orthorhombic SrSi₆N₈(100)/tetragonal AgGaS₂(101) interface
functional: ML-r2SCAN+rVV10
remark: this method failed a lab check
work of separation: 1.44 J/m²

R-3m Sb(0001) on F-43m GaAs(111)A, fit 3
functional: ML-r2SCAN+rVV10
remark: this method failed a lab check
work of separation: 0.56 J/m²

orthorhombic YF₃(111)/cubic LaN(100) interface
functional: ML-r2SCAN+rVV10
remark: this method failed a lab check
work of separation: 0.97 J/m²

Pnma CaTiO3(010) on P2/c GdTaO4(001)
functional: ML-r2SCAN+rVV10
remark: this method failed a lab check
work of separation: 1.92 J/m²